Compound  Symmetry  System  Theory  Remark  Result
solid solution of thallium in platinum at a temperature of 400 K  -  -  ML-r2SCAN  -  ΔG_seg at grain boundaries -0.49 eV
KErS2(0001) grown on Ge(111)  -  -  ML-r²SCAN+rVV10 with HSE06 band edges  4f levels left out  VBO (KErS2 − Ge) -0.43 eV
Y3Ir2Cu intermetallic  Pnma, orthorhombic  (112) face  ML-r²SCAN+rVV10  -  surface formation energy 1.46 J m-2
Mo3Ge in contact with O-terminated diamond(001)  -  -  ML-r²SCAN with HSE06 band edges  this method failed a lab check  electron barrier height 3.19 eV
scandium molybdenum nitride (ScMoN2)  Pnma, orthorhombic  (100) face  ML-r2SCAN  -  work function Φ 3.56 eV
Na2Te(110) grown on Si(100)  -  -  ML-r²SCAN+rVV10 with HSE06 band edges  -  VBO (Na2Te − Si) -1.41 eV
La3Th3TeSe  I4mm, tetragonal  -  ML-PBEsol with spin–orbit coupling  -  electrical resistivity at 300 K 51 μΩ-cm
palmierite (K2Pb(SO4)2)  -  Tm on Pb's site  ML-r²SCAN with HSE06 band edges  further charges may be stable; 4f levels left out  (+1/0) defect level above the top of the valence band 4.68 eV
strontium calcium uranium oxide (Sr2CaUO6)  P2_1/c, monoclinic  -  ML-r2SCAN  -  total (electronic + ionic) dielectric constant 14.2
Mo3Ga in contact with InAs(001)  -  -  ML-r2SCAN  -  γ_int 1.32 J m-2
gallium zirconium bromide (GaZr6Br12)  R-3, rhombohedral  (21-31) face  ML-r²SCAN+rVV10  -  work function Φ 3.68 eV
mercury sulfide (HgS)  P3_221, trigonal  O interstitial (O_i)  an ML model of the study of a defect (r²SCAN+rVV10, against HSE06's band edges)  further charges may be stable  formation energy of the defect with the Fermi level at mid-gap, under growth conditions that favour it 1.43 eV
amorphous Si45Zr31B24 oxide  -  -  ML-r²SCAN with HSE06's shift  a learned potential made the glass; this method failed a lab check  estimated optical band gap (Tauc) 5.77 eV
ScZrCu4Al2 intermetallic  I4/mmm, tetragonal  -  ML-r2SCAN  -  compression modulus 127 GPa
1L ZrSe3 contacted by Sb(0001)  -  -  ML-r²SCAN+rVV10  -  work of separation without relaxation 0.36 J m-2
a-Ti0.6Zr0.4O2/GaP insulator-semiconductor interface  -  -  ML-r²SCAN with hybrid band edges  a learned potential made the glass; this method failed a lab check  electron injection barrier 0.29 eV
ZrRh3(111)/InP(100) stack  -  -  ML-r²SCAN+rVV10  this method failed a lab check  ideal work of separation 3.31 J m-2
cesium platinum arsenide (CsPt10As3)  Amm2, orthorhombic  (100) face  ML-r2SCAN  -  surface formation energy 0.71 J m-2
potassium bismuth fluoride (KBiF6)  R-3, rhombohedral  (14-50) face  ML-r2SCAN  -  surface formation energy 0.14 J m-2
GaFeCo2 intermetallic  P4/mmm, tetragonal  (111) face  ML-r2SCAN  -  work function Φ 4.70 eV
Co2MnGa(100)/GaP(110)  -  -  ML-r²SCAN+rVV10 with HSE06 band edges  this method failed a lab check  electron barrier height 1.25 eV
RuO2(110)/Cs2Se3(110)  -  -  ML-r²SCAN+rVV10 with HSE06 band edges  this method failed a lab check  electron barrier height 1.09 eV
1L PtTe2 contacted by Au(110)  -  -  ML-r²SCAN+rVV10  -  work of separation without relaxation 1.11 J m-2
SrCa2Ho2Ni6As8  Fddd, orthorhombic  -  ML-r2SCAN  -  compression modulus 87 GPa